formula  symmetry  method  plasmonic quality −ε1/ε2 at 633 nm
Mg3AlPd12  #123  ML-DFT-r2SCAN  0.3
Y2Pd3GaSn4  #115  ML-DFT-r2SCAN  0.1
Rh2NbGa  P4/mmm  ML-DFT-r2SCAN  0.0
La2Nb4Ge3B4Ru6  #25  ML-DFT-r2SCAN  0.0
KAmSe4  #125  ML-r²SCAN+rVV10  0.0
La3Sb2  C2/c  ML-DFT-r2SCAN  0.0
Hf2AuO  #63  ML-DFT-r2SCAN  0.0
NiBa  #191  ML-DFT-r2SCAN  0.0
La9Gd3Pd2Se10  #129  ML-r²SCAN+rVV10  0.2
Ca2Au4SnGe3  #115  ML-DFT-r2SCAN  0.3
La2GaSn8  #123  ML-DFT-r2SCAN  0.8
Zr3Te4As2Se3  R-3  ML-DFT-r2SCAN  0.0